Approximate values from a learned model for possibly hypothetical materials (not calculations):

Zr4TiZn (P4/mmm, tetragonal) was studied in ML-r²SCAN, where its shear modulus equals 36.0 GPa.